Approximate values from a learned model for known or invented materials (not simulated directly)

Q: What does ML-r2SCAN give for MnYV (C2/m, #12)?
A: The cell volume per atom is 20.1 Å^3/atom.

Task: estimate the ML-r2SCAN result for K2Sb4O7 (C2/c).
Answer: predicted V(dE_g/dV) 2.31 eV

Task: estimate the ML-HSE06 result for TlF3 (Immm).
Answer: predicted smallest valence-to-conduction band separation at the same k-point 3.59 eV

Task: estimate the ML-r²SCAN shifted to the HSE06 gap result for TlSeF6 (R-3m).
Answer: predicted E_onset − Eg 0.107 eV